Surrogate-model predictions

BiFeO3 (11-20) [R3c] deposited on Ca3WO6 (010) [P21/c]
functional: ML-predicted r²SCAN+rVV10
ideal work of separation (W_sep): 2.6 J m⁻²

Ti3SiC2 (0001) [P63/mmc] deposited on IrO2 (101) [P42/mnm]
functional: ML-predicted r²SCAN+rVV10
ideal work of separation (W_sep): 6.3 J m⁻²

Fm-3m Co2FeAl(111) on Pnma PdGe(111)
functional: ML-predicted r²SCAN+rVV10
ideal work of separation (W_sep): 3.6 J m⁻²

MoN (10-10) [P63mc] deposited on NdCd (100) [Pm-3m]
functional: ML-predicted r²SCAN+rVV10
ideal work of separation (W_sep): 3.1 J m⁻²

P4/mbm Nb3Si2(110) on P4/mmm FePt(101)
functional: ML-predicted r²SCAN+rVV10
ideal work of separation (W_sep): 4.2 J m⁻²

Sn (101) [I41/amd] deposited on MgAu (100) [Pm-3m]
functional: ML-predicted r²SCAN+rVV10
ideal work of separation (W_sep): 1.6 J m⁻²

I4/mcm Zr2Si(001) on Pm-3m HfRu(100)
functional: ML-predicted r²SCAN+rVV10
ideal work of separation (W_sep): 5.7 J m⁻²

Sc (0001) on CeO2 (111)
functional: ML-predicted r²SCAN+rVV10
remark: this method failed a lab check: a work of adhesion's change between two substrates
separation work: 3.5 J m⁻²

Cmcm Pd3Te2(021) on P6/mmm BaAg5(0001)
functional: ML-predicted r²SCAN+rVV10
ideal work of separation (W_sep): 1.8 J m⁻²

I-43d Y2C3(110) on Pm-3m TbZn(110)
functional: ML-predicted r²SCAN+rVV10
ideal work of separation (W_sep): 2.2 J m⁻²

Pb (100) [Fm-3m] deposited on TiGe2 (111) [Fddd]
functional: ML-predicted r²SCAN+rVV10
ideal work of separation (W_sep): 1 J m⁻²

Cu3Au (110) [Pm-3m] deposited on SnO2 (100) [P42/mnm]
functional: ML-predicted r²SCAN+rVV10
remark: this method failed a lab check: work of separation
ideal work of separation (W_sep): 1.3 J m⁻²

C2/m MgV2O6(001) on Fm-3m CsF(100)
functional: ML-predicted r²SCAN+rVV10
ideal work of separation (W_sep): 0.2 J m⁻²

WC (10-10) [P-6m2] deposited on LaYO3 (001) [Pnma]
functional: ML-predicted r²SCAN+rVV10
remark: this method failed a lab check: work of separation
ideal work of separation (W_sep): 1.8 J m⁻²

P63/mmc Ru(10-11) on Pm-3m TiIr3(111)
functional: ML-predicted r²SCAN+rVV10
ideal work of separation (W_sep): 5.8 J m⁻²

InGaN2 (010) [Pmc21] [wurtzite (10-10)] deposited on MgAl2O4 (111) [Fd-3m]
functional: ML-predicted r²SCAN+rVV10
ideal work of separation (W_sep): 2.7 J m⁻²